Estimated by a model fitted to DFT

Crystal  Symmetry  Case  Theory  Remark  Result
α-Al2O3  -  manganese replacing aluminum next to the hydrogen interstitial  surrogate HSE06  shallow levels aren't counted  transition level above valence band (+2/+1) 1.63 eV
monoclinic HfO2  #14  sodium replacing hafnium next to silicon replacing hafnium  surrogate HSE06  -  binding energy (positive if they attract) (Na_Hf(+1) + Si_Hf(0) → Na_Hf–Si_Hf(+1)) 1.44 eV
monoclinic ZrO2  P21/c  Ba on Zr's site next to interstitial Fe  estimated HSE06  -  binding energy (positive if they attract) (Ba_Zr(-2) + Fe_i(0) → Ba_Zr–Fe_i(-2)) 0.36 eV
β-Ga2O3  C2/m  Be on Ga's site next to interstitial F  ML-HSE06  -  binding energy (positive if they attract) (Be_Ga(-1) + F_i(0) → Be_Ga–F_i(-1)) 0.62 eV
AlAs  #216  interstitial gallium diffusion, zinc-blende, q=+3  ML-HSE06  -  migration barrier 1.26 eV
4H-SiC  #186  magnesium replacing silicon next to a silicon antisite on the carbon site  surrogate HSE06  -  binding energy (positive if they attract) (Mg_Si(0) + Si_C(0) → Mg_Si–Si_C(0)) 1.42 eV
hexagonal GaN  -  bromine replacing nitrogen next to lanthanum replacing gallium  estimated HSE06  -  binding energy (positive if they attract) (Fermi level at the conduction band's bottom) 0.24 eV
diamond-cubic Ge  -  substitutional gallium next to substitutional platinum  surrogate HSE06  -  binding energy (positive if they attract) (between neutral defects) 0.58 eV
cubic Y2O3  Ia-3  Sc on Y's site next to interstitial C  surrogate HSE06  shallow levels aren't counted  transition level above valence band (-1/-2) 3.9 eV
diamond cubic Si  -  substitutional bismuth next to the vanadium interstitial  estimated HSE06  -  binding energy (positive if they attract) (Bi_Si(+1) + vanadium_i(0) → Bi_Si–vanadium_i(+1)) 0.25 eV
2H-MoS2  #194  arsenic replacing sulfur next to a sulfur antisite on the molybdenum site  ML-estimated HSE06  -  binding energy (positive if they attract) (between neutral defects) 0.78 eV
wurtzite AlN  -  sulfur replacing nitrogen next to the potassium interstitial  ML-predicted HSE06  -  binding energy (positive if they attract) (Fermi level at the valence band's top) -0.51 eV